| crystal | symmetry | case | theory | remark | result |
|---|---|---|---|---|---|
| Mg3CdO4 | Pm-3m | temperature: 300 | ML-r²SCAN | - | directionally averaged lattice thermal conductivity κl at 300 K for a monoisotopic composition (Peierls–Boltzmann equation, r2SCAN) 10.5 W/mK |
| HfGa₃ on AlGaAs₂(110) | - | - | ML-r²SCAN with HSE06 band edges | this method failed a lab check | n-type Schottky barrier height 0.88 eV |
| F-43m GaN(110) on Fm-3m CaS(100) | - | - | ML-r²SCAN+rVV10 | this method failed a lab check | work of separation (WoS) 0.81 J/m^2 |
| Pu8TiF6 | P4/nmm | - | ML-HSE | - | predicted energy gap 0.00 eV |
| MoTa₂N₃ (10-10) | P-62m | - | ML-r²SCAN | - | work function 4.60 eV |
| GeSn₃O₈ | Immm | H interstitial (Hᵢ) | ML-r²SCAN with HSE06 band edges | further charges may be stable | E(+1/0) - E_VBM 2.86 eV |
| HfZrO₄ | I-4m2 | interstitial O diffusion, path: the easiest | ML-HSE06 on a learned potential's paths | - | activation energy for migration 1.14 eV |
| AgCsSiF₆ | P-31c | - | ML-r²SCAN | - | hole effective mass mp* 34 m₀ |